Output of a DFT surrogate for materials that may not exist (not first-principles results)

copper(I) tetrathiophosphate (No. 215), Cu–P antisite pair, charge: 0 | ML-r2SCAN | energy to exchange two nearby atoms: 2.4 eV
FNV (No. 123), V–F antisite pair, charge: 0 | ML-r2SCAN | energy to exchange two nearby atoms: 5.5 eV
SnS (R3m), Sn and S on each other's sites, charge: 0 | ML-r2SCAN+rVV10 | energy to exchange two nearby atoms: 2.3 eV
Br₈I₇Se₁₆Te (No. 1), Se–I antisite pair, charge: 0 | ML-r2SCAN+rVV10 | energy to exchange two nearby atoms: 0.1 eV
La₄Mg₇Sn₆ (No. 12), La–Mg antisite pair, charge: 0 | ML-r2SCAN | energy to exchange two nearby atoms: 1.8 eV
AlN (Pa-3), N and Al on each other's sites, charge: 0 | ML-r2SCAN | energy to exchange two nearby atoms: 12.1 eV
Ba₅Ga₅Ge (No. 187), Ga–Ge antisite pair, charge: 0 | ML-r2SCAN | energy to exchange two nearby atoms: 0.8 eV
Fe2MnGe (F-43m), Mn and Fe on each other's sites, charge: 0 | ML-r2SCAN | energy to exchange two nearby atoms: -0.2 eV
Tm2Li12P7 (P-6), Li and Tm on each other's sites, charge: 0 | ML-r2SCAN | energy to exchange two nearby atoms: 1.3 eV
CrO₇VW (No. 2), W–V antisite pair, charge: 0 | ML-r2SCAN+U | energy to exchange two nearby atoms: 0.9 eV
GeY₆Zn₅ (No. 65), Y–Ge antisite pair, charge: 0 | ML-r2SCAN | energy to exchange two nearby atoms: 2.4 eV
B₁₃Rh₂ (No. 166), B–Rh antisite pair, charge: 0 | ML-r2SCAN | energy to exchange two nearby atoms: 2.4 eV
C₃₂H₃₀N₂O₈ (No. 1), H–O antisite pair, charge: 0 | ML-r2SCAN+rVV10 | energy to exchange two nearby atoms: 1.3 eV
Ca3Al3CdGeAs7 (P21/c), Al and Ca on each other's sites, charge: 0 | ML-r2SCAN+rVV10 | energy to exchange two nearby atoms: 2.1 eV
Na₃O₃SV (No. 161), Na–S antisite pair, charge: 0 | ML-r2SCAN | energy to exchange two nearby atoms: 3.9 eV
HgMg₃Se₄ (No. 31), Hg–Mg antisite pair, charge: 0 | ML-r2SCAN+rVV10 | energy to exchange two nearby atoms: 0.1 eV
BaMg (No. 63), Ba–Mg antisite pair, charge: 0 | ML-r2SCAN | energy to exchange two nearby atoms: 1.1 eV
B₂N₂SnZr₄ (No. 156), B–Sn antisite pair, charge: 0 | ML-r2SCAN | energy to exchange two nearby atoms: 3.8 eV
Cl₂N₂Pb (No. 12), N–Pb antisite pair, charge: 0 | ML-r2SCAN+rVV10 | energy to exchange two nearby atoms: 3.2 eV
Co₄CuSc (No. 216), Sc–Cu antisite pair, charge: 0 | ML-r2SCAN | energy to exchange two nearby atoms: 0.4 eV
La₂O₆W (No. 15), O–W antisite pair, charge: 0 | ML-r2SCAN | energy to exchange two nearby atoms: 9.6 eV
ZnTe2 (P21/c), Te and Zn on each other's sites, charge: 0 | ML-r2SCAN | energy to exchange two nearby atoms: 2.3 eV
CSb₄Ti₅ (No. 166), C–Sb antisite pair, charge: 0 | ML-r2SCAN | energy to exchange two nearby atoms: 3.2 eV
palladium monosilicide (No. 62), Pd–Si antisite pair, charge: 0 | ML-r2SCAN | energy to exchange two nearby atoms: 1.8 eV